Machine-learning estimates for materials that may not exist

With ML-r2SCAN meta-GGA, we obtain for MgV₃AsPtRh₉ (space group P6̄2m, no. 189) a largest spin moment within a sphere of 0.62 μB.